Surrogate-model predictions for possibly hypothetical materials (not first-principles results):

Within ML-r²SCAN+rVV10 with HSE06 band edges, monolayer arsenene on Ir(111) (remark: this method failed a lab check) is found to have an n-type Schottky barrier height of 0.90 eV.
Within ML-r2SCAN, the (111) surface of Y16Ga4NiRu in C2/m, monoclinic is found to have a workfunction of 2.93 eV.
Within ML-r²SCAN with HSE06 band edges, Hf2Ga3/GaAs(110) (remark: this method failed a lab check) is found to have an n-type Schottky barrier height of 0.51 eV.
Within ML-r2SCAN, amorphous GaON (46.3 at.% Ga, 22 at.% O and 31.7 at.% N) (remark: a learned potential made the glass) is found to have a static relative permittivity ε_r of 12.5.
Na2Ca16PtPbS17 in Im-3m, cubic was studied in ML-G0W0 with spin-orbit coupling, where its estimated energy band gap equals 1.82 eV.
Within ML-r2SCAN, LaNbAc in P-3, trigonal is found to have a plasma energy ħω_p of 2.87 eV.
The (110) surface of Ni2TiSn in Fm-3m, cubic was studied in ML-r2SCAN, where its specific surface energy equals 1.57 J m-2.
The (110) surface of PbCd2SeS2 in Cmc21, orthorhombic (from the bulk band edges) was studied in ML-r²SCAN+rVV10, where its IP equals 5.79 eV.
the K(110)/La2SiO5(−101) interface was studied in ML-r²SCAN+rVV10 with HSE06 band edges, where its n-type Schottky barrier height equals 1.44 eV.
F-43m ScNiSb(100) covered by F-43m GaAs(110) was studied in ML-r²SCAN+rVV10 with HSE06 band edges, where its valence band offset of the film with respect to the substrate equals -0.59 eV.
A neutral vacant tellurium site in ordered CaTe0.125S0.875 in Fm-3m, cubic (Te-rich conditions) was studied in ML-r²SCAN+rVV10, where its ΔE_f equals 4.16 eV.
the Cmcm ZrSi2(010)/Pbca ZnAs(100) interface was studied in ML-r²SCAN+rVV10 (remark: this method failed a lab check), where its work of interfacial separation equals 1.94 J m-2.
Within ML-r²SCAN with HSE06's shift, amorphous hafnium aluminum tantalum oxide (Al/(Hf+Al+Ta) = 0.35, Ta/(Hf+Al+Ta) = 0.07) (remark: a learned potential made the glass; this method failed a lab check) is found to have an estimated E_g (Tauc) of 5.26 eV.
Within ML-r2SCAN, amorphous SiAlScON (29.2 at.% Si, 4.5 at.% Al, 4.2 at.% Sc, 43.5 at.% O and 18.6 at.% N) (remark: a learned potential made the glass) is found to have a ΔE_form of -2.37 eV atom⁻¹.
Si vacancy in MgSiN2 in Pna21 was studied in ML-HSE06 (remark: further charges may be stable), where its donor level (0/+1) above E_v equals 1.98 eV.
Rb4NaSn8SeBr19 in P1 was studied in ML-HSEsol, where its E_form equals -1.08 eV atom⁻¹.
AgMgF6 in P-31c, trigonal was studied in ML-r2SCAN, where its optical dielectric constant equals 3.93.
Cd4Ta2O9 in P21, monoclinic was studied in ML-r²SCANh (remark: without LO-TO splitting), where its top zone-centre optical mode equals 838 1/cm.
Within ML-r2SCAN, Al2Te4O11 in P21/c, monoclinic is found to have an ε(0) of 13.9.
Within ML-r2SCAN, the (150) surface of Ti6Ir5Cu in Cmmm, orthorhombic is found to have a specific surface energy of 2.18 J m-2.
YbMgCoP3O8 in P-1, triclinic was studied in ML-r²SCAN+U, where its estimated energy band gap equals 0.27 eV.
Within ML-r2SCAN, Ta2Nb10Al2Sn3 in Pmm2, orthorhombic is found to have an estimated energy band gap of 0.00 eV.
Within ML-r²SCAN, quasi-harmonic to first order, Fe6NiPt in P4/mmm, tetragonal is found to have a mean linear thermal expansion coefficient at 300 K from r2SCAN of 10.9 ppm/°C.
Within ML-r2SCAN, the (30-32) surface of Co6Ge2P in P-62m, hexagonal is found to have a NH3 adsorption energy (r2SCAN) of -1.02 eV.